Machine-learning estimates, not calculations

Calculations on the complex formed by boron on a lattice site and palladium on a lattice site (B_Si–Pd_Si) in diamond cubic Si with estimated HSE yield a binding energy (positive if they attract) (B_Si(-1) + Pd_Si(+1) → B_Si–Pd_Si(0)) of 0.45 eV.

Calculations on the complex formed by molybdenum at the carbon position and nickel at an interstitial site (Mo_C–Niᵢ) in 4H-SiC (P6₃mc) with ML-estimated HSE yield a binding energy (positive if they attract) (between neutral defects) of 0.85 eV.

Calculations on migration of the tellurium interstitial in tetragonal SnO (P4/nmm) (+2 charge state) with surrogate r²SCAN yield a migration barrier of 0.92 eV.

Calculations on the complex formed by zinc at the indium position and nitrogen at an interstitial site (Zn_In–Nᵢ) in zinc-blende InP with estimated HSE yield a binding energy (positive if they attract) (between neutral defects) of 1.33 eV.